Estimates for ideal, clean interfaces

According to ML-estimated r²SCAN+rVV10, Tc(10-10) deposited on Cu(100) has a work of separation of 3.83 J/m². According to ML-estimated r²SCAN+rVV10, R3m NiS(02-21) on Pm-3n Mo3Ge(100) has a work of separation of 3.3 J/m². According to ML-estimated r²SCAN+rVV10, the δ-MoN-structured MoN(10−10)/CuAu(101) interface (remark: this method has passed no lab check, and failed one on pairs that react) has a work of separation of 2.17 J/m². At the ML-estimated r²SCAN+rVV10 level, the MnP-structured NiSi(210)/Ir(111) interface (remark: this method has passed no lab check, and failed one on pairs that react) shows a work of separation of 4.1 J/m². According to ML-estimated r²SCAN+rVV10, Cmcm CaAg(010) on P4/mmm MnPt(101) has a work of separation of 2.08 J/m². According to ML-estimated r²SCAN+rVV10, P63/mmc Co(0001) on R-3m Bi2Te2Se(0001) (remark: this method failed a lab check: work of separation) has a work of separation of 1.09 J/m². At the ML-estimated r²SCAN+rVV10 level, YAg(111) deposited on CaI2(0001) (remark: this method failed a lab check: work of separation) shows a work of separation of 0.32 J/m². According to ML-estimated r²SCAN+rVV10, Al(111) deposited on Ir(110) has a work of separation of 5.65 J/m². At the ML-estimated r²SCAN+rVV10 level, Im-3m V(100) on P63/mmc Ti(10-10) shows a work of separation of 4.44 J/m². At the ML-estimated r²SCAN+rVV10 level, Nb3B4(001) deposited on SnO2(110) (remark: this method failed a lab check: work of separation) shows a work of separation of 3.27 J/m². At the ML-estimated r²SCAN+rVV10 level, CsGeI3(11-20) deposited on OsP2(101) shows a work of separation of 0.49 J/m². According to ML-estimated r²SCAN+rVV10, Ga(100) deposited on Rh(110) has a work of separation of 4.43 J/m². At the ML-estimated r²SCAN+rVV10 level, NiSi2(110) deposited on Nb(100) shows a work of separation of 3.72 J/m². According to ML-estimated r²SCAN+rVV10, RbSmO2(0001) deposited on Sb2Te3(0001) has a work of separation of 0.32 J/m². According to ML-estimated r²SCAN+rVV10, InBO3(10-14) deposited on TlAgTe(100) has a work of separation of 0.54 J/m². According to ML-estimated r²SCAN+rVV10, Pd(100) deposited on ThSiO4(110) (remark: this method failed a lab check: work of separation) has a work of separation of 1.18 J/m².